Ru4HfY3 (P4/mmm)
functional: ML-r2SCAN
reflectance (dip in reflectance): 38.0 %

CsRbAcLaGe2O8 (P21/m)
functional: ML-r²SCAN shifted to the HSE06 gap
refractive index at long wavelengths: 1.78

In2Ta4CN (P-3m1)
functional: ML-r2SCAN
interband ε2 (5 eV): 10.7

CaCoInGa (Cmc21)
functional: ML-r2SCAN
states at Fermi level with spin-orbit coupling: 0.521 per eV per atom

Mg3MnO4 (P2/c)
functional: ML-r2SCAN
predicted least direct gap: 2.85 eV

CrRu3 (Cm)
functional: ML-r2SCAN
elastic constant (C11): 479 GPa

ordered Sn0.25Ge0.5Si0.25 (I-42d)
functional: ML-r2SCAN
hole Frohlich coupling: 0.0112

La3NdSb4Pd4O24 (P-1), at 300 K
functional: ML-r2SCAN
lattice thermal diffusivity: 2.49 mm²/s